Surrogate-model predictions

{"compound": "YMg(110) grown on Ta₂C(011̄1)", "method": "ML-estimated r2SCAN+rVV10", "ideal work of separation [J m⁻²]": 2.66}
{"compound": "NaO(101̄0) grown on GaSb(110)", "method": "ML-estimated r2SCAN+rVV10", "ideal work of separation [J m⁻²]": 1.19}
{"compound": "Po(100) grown on W₂C(111)", "method": "ML-estimated r2SCAN+rVV10", "ideal work of separation [J m⁻²]": 2.28}
{"compound": "Pd₂B(101) grown on CaH₂(001)", "method": "ML-estimated r2SCAN+rVV10", "remark": "this method failed a lab check: work of separation", "ideal work of separation [J m⁻²]": 1.38}
{"compound": "Ni₃S₂(101̄1) grown on CaZn₂As₂(101̄1)", "method": "ML-estimated r2SCAN+rVV10", "remark": "this method failed a lab check: work of separation", "ideal work of separation [J m⁻²]": 0.86}
{"compound": "Sb₂Te₃(0001) grown on CaZnF₄(001)", "method": "ML-estimated r2SCAN+rVV10", "ideal work of separation [J m⁻²]": 0.27}
{"compound": "AuSn(101̄1) grown on Ba₂PbO₄(001)", "method": "ML-estimated r2SCAN+rVV10", "remark": "this method failed a lab check: work of separation", "ideal work of separation [J m⁻²]": 1.24}
{"compound": "Pd₂B(010) grown on Li₂Te(111)", "method": "ML-estimated r2SCAN+rVV10", "remark": "this method failed a lab check: work of separation", "ideal work of separation [J m⁻²]": 1.11}
{"compound": "Mn₂Au(110) grown on Ta₃B₂(100)", "method": "ML-estimated r2SCAN+rVV10", "ideal work of separation [J m⁻²]": 3.54}
{"compound": "TiAl(101) grown on CsS(101)", "method": "ML-estimated r2SCAN+rVV10", "remark": "this method failed a lab check: work of separation", "ideal work of separation [J m⁻²]": 2.36}
{"compound": "F-43m InP(110) on R-3c Al2O3(0001)", "method": "ML-estimated r2SCAN+rVV10", "ideal work of separation [J m⁻²]": 0.8}
{"compound": "Au(111) grown on InTe(100)", "method": "ML-estimated r2SCAN+rVV10", "ideal work of separation [J m⁻²]": 1.18}